Estimates for ideal, clean interfaces

We ran estimated r²SCAN+rVV10 on niobium(110) [Im-3m] on top of ThGe(100) [Fm-3m] and found that its interfacial work of separation is 3 J m⁻².

We ran estimated r²SCAN+rVV10 on copper selenophosphate (010) [Pmn2$_1$] on top of strontium uranate (01-12) [R-3m] and found that its interfacial work of separation is 0.7 J m⁻².

We ran estimated r²SCAN+rVV10 on NdMg$_2$(100) [Fd-3m] on top of barium sulfide (100) [Fm-3m] (remark: this method failed a lab check: work of separation) and found that its interfacial work of separation is 0.9 J m⁻².

We ran estimated r²SCAN+rVV10 on MgRh$_2$O$_4$(100) [Fd-3m] on top of ruthenium diselenide (100) [Pa-3] and found that its interfacial work of separation is 1.9 J m⁻².

When zirconium(10-10) [P6$_3$/mmc] on top of bismuth(01-12) [R-3m] is calculated with estimated r²SCAN+rVV10, the interfacial work of separation is 2.5 J m⁻².

When calcium bromide (110) [Pnnm] on top of KErTe$_2$(10-14) [R-3m] is calculated with estimated r²SCAN+rVV10, the interfacial work of separation is 0.5 J m⁻².

We ran estimated r²SCAN+rVV10 on P4/mmm BaNb4O6(001) on R-3m KLaS2(10-14) (remark: this method failed a lab check: work of separation) and found that its interfacial work of separation is 1.8 J m⁻².

When lutetium monosulfide (100) [Fm-3m] on top of LaCu$_2$(0001) [P6/mmm] is calculated with estimated r²SCAN+rVV10, the interfacial work of separation is 1.9 J m⁻².

We ran estimated r²SCAN+rVV10 on SrHg(110) [Pm-3m] on top of Ti$_3$AlN(100) [Pm-3m] and found that its interfacial work of separation is 1.7 J m⁻².

We ran estimated r²SCAN+rVV10 on VRh$_3$(100) [Pm-3m] on top of TiRu(111) [Pm-3m] and found that its interfacial work of separation is 5 J m⁻².

We ran estimated r²SCAN+rVV10 on cesium lead bromide (010) [Pnma] on top of bismuth oxytelluride (103) [I4/mmm] and found that its interfacial work of separation is 0.5 J m⁻².

When tin(100) deposited on strontium molybdate(IV) (110) (cubic perovskite structure) is calculated with estimated r²SCAN+rVV10 (remark: this method has passed no lab check, and failed one on pairs that react), the interfacial work of separation is 1 J m⁻².

When copper(100) [Fm-3m] on top of gold(III) oxide (010) [Fdd2] is calculated with estimated r²SCAN+rVV10 (remark: this method failed a lab check: work of separation), the interfacial work of separation is 3.1 J m⁻².

When I4/mmm Gd2BiO2(001) on Fm-3m CaSe(100) is calculated with estimated r²SCAN+rVV10 (remark: this method failed a lab check: work of separation), the interfacial work of separation is 0.8 J m⁻².

We ran estimated r²SCAN+rVV10 on tantalum(110) [Im-3m] on top of RbLuS$_2$(10-14) [R-3m] (remark: this method failed a lab check: work of separation) and found that its interfacial work of separation is 1.2 J m⁻².

We ran estimated r²SCAN+rVV10 on Fm-3m LaSb(100) on Pm-3m PrCd(111) and found that its interfacial work of separation is 1.3 J m⁻².

We ran estimated r²SCAN+rVV10 on strontium(001) deposited on TaN-terminated tantalum nitride (0001) (ε-TaN structure) (remark: this method has passed no lab check, and failed one on pairs that react) and found that its interfacial work of separation is 2.5 J m⁻².

We ran estimated r²SCAN+rVV10 on indium monoselenide (0001) [R3m] on top of aluminum nitride (0001)A [P6$_3$mc] and found that its interfacial work of separation is 0.3 J m⁻².

We ran estimated r²SCAN+rVV10 on tantalum diantimonide (10-1) [C2/m] on top of LaCuO$_2$(01-12) [R-3m] (remark: this method failed a lab check: work of separation) and found that its interfacial work of separation is 0.6 J m⁻².

We ran estimated r²SCAN+rVV10 on strontium nitride iodide (0001) [R-3m] on top of indium phosphide (111)B [F-43m] and found that its interfacial work of separation is 0.2 J m⁻².

We ran estimated r²SCAN+rVV10 on ruthenium aluminide (100) [Pm-3m] on top of Ga$_4$GeO$_8$(001) [C2/m] (remark: this method failed a lab check: work of separation) and found that its interfacial work of separation is 2.5 J m⁻².

We ran estimated r²SCAN+rVV10 on sodium(100) [Im-3m] on top of silver selenate (001) [Fddd] (remark: this method failed a lab check: work of separation) and found that its interfacial work of separation is 1.4 J m⁻².

We ran estimated r²SCAN+rVV10 on Immm Nb3B4(001) on R-3m CuRhO2(10-14) (remark: this method failed a lab check: work of separation) and found that its interfacial work of separation is 4.3 J m⁻².

We ran estimated r²SCAN+rVV10 on magnesium selenide (100) [Fm-3m] on top of cadmium cyanamide (01-12) [R-3m] and found that its interfacial work of separation is 0.5 J m⁻².